Estimates for ideal, clean interfaces

We ran ML-r²SCAN+rVV10 on Fd-3m MgCu2(100) on Cmc21 K2S3(100) (remark: this method failed a lab check: work of separation) and found that its W_sep is 1.6 J/m^2.

We ran ML-r²SCAN+rVV10 on Fm-3m Pt(100) on Im-3m Li(100) and found that its W_sep is 4.08 J/m^2.

When Pnma Ca2Si(001) on I-42d CaGeN2(110) is calculated with ML-r²SCAN+rVV10, the W_sep is 1.43 J/m^2.

When F4̄3m ScNiBi(100) with an I2₁3 Hg₃S₂Cl₂(100) overlayer is calculated with ML-r²SCAN+rVV10, the W_sep is 1.84 J/m^2.

When P6₃/mmc Pt₂Si₃(0001) with an Immm Ti₃B₄(001) overlayer is calculated with ML-r²SCAN+rVV10, the W_sep is 3.68 J/m^2.

When P6/mmm TiB₂(0001) with a P6₃/mmc Hf(101̄0) overlayer is calculated with ML-r²SCAN+rVV10, the W_sep is 7.93 J/m^2.

We ran ML-r²SCAN+rVV10 on Fm3̄m Al(111) with a P6₃/m Nb₃Se₄(101̄0) overlayer and found that its W_sep is 1.4 J/m^2.

When I4₁/amd Sn(101) with a P6/mmm FeSn(0001) overlayer is calculated with ML-r²SCAN+rVV10, the W_sep is 2.16 J/m^2.

We ran ML-r²SCAN+rVV10 on P2₁ Te₂O₅(001) with a Pm3̄m ScPt(110) overlayer (remark: this method failed a lab check: work of separation) and found that its W_sep is 2.47 J/m^2.

We ran ML-r²SCAN+rVV10 on Fm-3m YSe(100) on F-43m SiC(100) (remark: this method failed a lab check: work of separation) and found that its W_sep is 3.41 J/m^2.

We ran ML-r²SCAN+rVV10 on P4̄3m Cu₃TaTe₄(100) with a Pm3̄m TbHg(100) overlayer (remark: this method failed a lab check: work of separation) and found that its W_sep is 1.92 J/m^2.

When P6₃/mmc NiSb(101̄0) with an Im3̄m Mo(100) overlayer is calculated with ML-r²SCAN+rVV10, the W_sep is 3.12 J/m^2.

We ran ML-r²SCAN+rVV10 on P3̄1m Ta₂N(101̄0) with a Pm3̄m HoHg(100) overlayer and found that its W_sep is 3.89 J/m^2.

We ran ML-r²SCAN+rVV10 on P4₂/mnm Bi₂MgO₆(100) with a Pm3̄n V₃Sb(100) overlayer (remark: this method failed a lab check: work of separation) and found that its W_sep is 6.11 J/m^2.

We ran ML-r²SCAN+rVV10 on Pnma NiGe(101) with a Pm3̄m PrMg(110) overlayer and found that its W_sep is 2.68 J/m^2.

When Cmc21 MoP2(010) on Cmcm Zr3AlN(001) is calculated with ML-r²SCAN+rVV10, the W_sep is 2.64 J/m^2.

When Ia3̄ Ho₂O₃(110) with a P6₃/mmc Tm(101̄0) overlayer is calculated with ML-r²SCAN+rVV10 (remark: this method failed a lab check: work of separation), the W_sep is 2.78 J/m^2.

We ran ML-r²SCAN+rVV10 on P-3m1 ZrS2(0001) on Pnnm PtO2(010) and found that its W_sep is 0.31 J/m^2.

When P2₁/c Pt₅Se₄(001) with a Fm3̄m Co(110) overlayer is calculated with ML-r²SCAN+rVV10, the W_sep is 2.23 J/m^2.

When Fm3̄m PbTe(111) with an Im3̄m W(110) overlayer is calculated with ML-r²SCAN+rVV10 (remark: this method failed a lab check: work of separation), the W_sep is 1.87 J/m^2.

We ran ML-r²SCAN+rVV10 on I4̄2m Cu₂WS₄(001) with a P2₁/m HfTe₃(001) overlayer (remark: this method failed a lab check: work of separation) and found that its W_sep is 0.29 J/m^2.

When Ni(001)/FeB-structured TiB(210) is calculated with ML-r²SCAN+rVV10 (remark: this method has passed no lab check, and failed one on pairs that react), the W_sep is 4.97 J/m^2.

When Fm-3m RbCl(110) on I41/a ZrGeO4(112) is calculated with ML-r²SCAN+rVV10, the W_sep is 0.61 J/m^2.

We ran ML-r²SCAN+rVV10 on Pm3̄m Cu₃Au(100) with a Cmce CoGe₂(111) overlayer and found that its W_sep is 2.69 J/m^2.

When P63/mcm Hf5Al3N(10-10) on P4/mmm BaNb7O9(001) is calculated with ML-r²SCAN+rVV10, the W_sep is 1.75 J/m^2.

When R3̄m RbDyS₂(0001) with a P3₁21 BiPO₄(0001) overlayer is calculated with ML-r²SCAN+rVV10, the W_sep is 0.48 J/m^2.

We ran ML-r²SCAN+rVV10 on F4̄3m BeTe(110) with a Pbca PdS₂(001) overlayer and found that its W_sep is 0.24 J/m^2.

We ran ML-r²SCAN+rVV10 on Fm-3m Co2FeAl(100) on I4/mmm Sr2TiO4(001) (remark: this method failed a lab check: work of separation) and found that its W_sep is 0.81 J/m^2.

When Pm3̄m Mg₃NF₃(100) with a P3̄m1 TiS₂(0001) overlayer is calculated with ML-r²SCAN+rVV10, the W_sep is 0.58 J/m^2.

We ran ML-r²SCAN+rVV10 on P6₃/mmc Ti₂GaC(0001) with a Pnma CoB(001) overlayer and found that its W_sep is 6 J/m^2.

When Al₃Sc(111)/orthorhombic perovskite-structured NaTaO₃(010) is calculated with ML-r²SCAN+rVV10 (remark: this method failed a lab check: a work of adhesion's change between two substrates), the W_sep is 0.84 J/m^2.

When P6₃/mmc MoSe₂(0001) with a R3̄c Zr₃O(112̄3) overlayer is calculated with ML-r²SCAN+rVV10 (remark: this method failed a lab check: work of separation), the W_sep is 1.46 J/m^2.